Machine-learning estimates, not calculations

- zinc-blende ZnSe [F-43m], C on Se's site next to Fe on Zn's site: estimated HSE06 (remark: shallow levels aren't counted) thermodynamic -1/-2 level above the valence band 1.46 eV
- HfO2 [Pca21], Ba on Hf's site next to K on Hf's site: estimated HSE06 (remark: shallow levels aren't counted) transition level for -3/-5 relative to the VBM 2.24 eV
- 4H-SiC, substitutional Cl on the Si site and Nb on the Si sublattice on neighbouring sites: estimated HSE06 (remark: shallow levels aren't counted) E(0/-1) − E_VBM 2.52 eV
- rutile SnO2, nearest-neighbor pair of a Cr atom at an interstitial site and As substituting for Sn: ML-estimated HSE06 (remark: shallow levels aren't counted) +2/+1 level relative to the VBM 2.09 eV
- rhombohedral LaAlO3, Na on Al's site next to Zn on Al's site: surrogate HSE06 (remark: shallow levels aren't counted) thermodynamic -1/-2 level above the valence band 1.21 eV
- diamond (C), Pt_C-V_C complex: ML-predicted HSE06 (remark: shallow levels aren't counted) transition level above valence band (-1/-2) 4.12 eV
- zinc-blende SiGe, Sc substituting for Si paired with Se on the Si site, an ordered alloy: ML-HSE06 (remark: shallow levels aren't counted) transition level above valence band (0/-1) 0.96 eV
- sinoite (Si2N2O), Sc on the Si sublattice adjacent to a single N vacancy: ML-estimated HSE06 (remark: shallow levels aren't counted) transition level above valence band (0/-1) 3.97 eV
- rutile TiO2, Ca_Ti-Mn_i complex: ML-HSE06 (remark: shallow levels aren't counted) +2/+1 charge-state transition energy above the VBM 1.31 eV
- Si-I, Ag on Si's site next to Ag on Si's site: estimated HSE06 (remark: shallow levels aren't counted) transition level above valence band (-1/-2) 1.05 eV
- zinc-blende GaSb, Br occupying one Sb site in the first coordination shell of interstitial Mn: ML-predicted HSE06 (remark: shallow levels aren't counted) energy of the +1/0 transition above the valence band top 0.51 eV
- wurtzite BeO [P63mc], F_O-Ti_Be pair: estimated HSE06 (remark: shallow levels aren't counted) position of the +3/+2 level above the VBM 2.95 eV